Estimates for ideal, clean interfaces

Task: estimate the estimated r2SCAN+rVV10 result for Ni(001) on BaWO4(001) (scheelite structure) (remark: this method failed a lab check: a work of adhesion's change between two substrates).
Answer: work of separation 1 J m⁻²

Q: What does estimated r2SCAN+rVV10 give for the Fm-3m BaO(100)/Pm-3m KMgH₃(110) interface?
A: The work of separation is 0.36 J m⁻².

Task: estimate the estimated r2SCAN+rVV10 result for the Pm-3m RuAl(100)/P4/mbm Mo₃B₂(201) interface.
Answer: work of separation 5.54 J m⁻²

Task: estimate the estimated r2SCAN+rVV10 result for the C2/c Cu₆Sn₅(001)/Pm-3n Nb₃Pt(100) interface.
Answer: work of separation 3.42 J m⁻²

Q: What does estimated r2SCAN+rVV10 give for P42/mnm CoGa3(100) on P-3m1 SnS2(0001) (remark: this method failed a lab check: work of separation)?
A: The work of separation is 0.84 J m⁻².

Q: What does estimated r2SCAN+rVV10 give for the P-31m Ta₂N(10-10)/Pm-3m SmRh(110) interface?
A: The work of separation is 3.35 J m⁻².

Q: What does estimated r2SCAN+rVV10 give for the Fm-3m NaBr(100)/I4/mmm Ba₄Sb₂O(001) interface?
A: The work of separation is 0.29 J m⁻².

Q: What does estimated r2SCAN+rVV10 give for CaF₂(111) (fluorite type) covered by Zn(0001) (remark: this method failed a lab check: a work of adhesion's change between two substrates)?
A: The work of separation is 0.38 J m⁻².

Q: What does estimated r2SCAN+rVV10 give for P63/mmc Hf(10-11) on P63/mmc Sr(10-10)?
A: The work of separation is 1.71 J m⁻².

Task: estimate the estimated r2SCAN+rVV10 result for V₂C(111) (ζ-Fe2N type) covered by Ag(001) (remark: this method has passed no lab check, and failed one on pairs that react).
Answer: work of separation 2.45 J m⁻²

Task: estimate the estimated r2SCAN+rVV10 result for the Cmc2₁ ZrGeTe₄(010)/F-43m AlAs(110) interface.
Answer: work of separation 0.35 J m⁻²

Task: estimate the estimated r2SCAN+rVV10 result for I4/mmm Gd2BiO2(103) on Cmcm V2B3(010).
Answer: work of separation 2.4 J m⁻²

Q: What does estimated r2SCAN+rVV10 give for the P6/mmm LaGa₂(0001)/R-3 YI₃(0001) interface (remark: this method failed a lab check: work of separation)?
A: The work of separation is 0.97 J m⁻².

Task: estimate the estimated r2SCAN+rVV10 result for Fm-3m Ir(111) on C2/c SnNb2O6(100) (remark: this method failed a lab check: work of separation).
Answer: work of separation 1.42 J m⁻²

Task: estimate the estimated r2SCAN+rVV10 result for the P6₃/mmc V₂GaC(0001)/Fd-3m LaRh₂(100) interface.
Answer: work of separation 3.85 J m⁻²

Q: What does estimated r2SCAN+rVV10 give for the P6₃/mmc Dy(10-11)/P-6m2 MoP(0001) interface?
A: The work of separation is 3.93 J m⁻².